Task: estimate the ML-r²SCAN+rVV10 result for Pmc21 InGaN2(100) [wurtzite (11-20)] on Pnma CaTiO3(100).
Answer: shortest film–substrate distance 1.92 Å

Q: What does ML-r²SCAN+rVV10 give for orthorhombic CaZrO3 (001) with a trigonal MgCl2 (0001) overlayer?
A: The shortest film–substrate distance is 3.08 Å.